Output of a DFT surrogate for materials that may not exist (not simulated directly)

Calculations on Zr6Zn2C (Fm-3m) with ML-GGA-PBEsol yield a shear modulus of 42.0 GPa.
With ML-r²SCAN, we obtain for Nb3In2Ir3Pd4 (P4/mmm) a shear modulus of 75 GPa.
Calculations on Cu3Co6Ge2P (Immm) with ML-r²SCAN yield a shear modulus of 81 GPa.
Calculations on C22H26CdCl2N6O12 (P-1) with ML-r2SCAN+rVV10 yield a shear modulus of 7.0 GPa.
With ML-r²SCAN, we obtain for InZr2N2 (R3m) a shear modulus of 77 GPa.
With ML-r²SCAN, we obtain for K4V2O7 (P-3m1) a shear modulus of 18.6 GPa.
Calculations on W5Zn4Cr (P4/mmm) with ML-r²SCAN yield a shear modulus of 93 GPa.
With ML-r²SCAN, we obtain for NaLi3CaC18Au (P3m1) a shear modulus of 84 GPa.
With ML-r²SCAN, we obtain for Al11InGaSb13 (Cmc21) a shear modulus of 30.7 GPa.
With ML-r²SCAN, we obtain for Ce4N2Se3 (C2/c) a shear modulus of 34.8 GPa.
With ML-r²SCAN, we obtain for GaSiAsP (P21) a shear modulus of 40.0 GPa.
Calculations on Zr2Rh3Ni4 (C2/m) with ML-r²SCAN yield a shear modulus of 80 GPa.
Calculations on Pb7Bi2F20 (C2/m) with ML-r2SCAN+rVV10 yield a shear modulus of 26.3 GPa.
Calculations on La2Pd3AuAl4 (P-4m2) with ML-r²SCAN yield a shear modulus of 20.5 GPa.
Calculations on Zr2Ni2InSb (I-42d) with ML-r²SCAN yield a shear modulus of 78 GPa.
With ML-r²SCAN, we obtain for Sr10Ni4SnBi (Immm) a shear modulus of 16.1 GPa.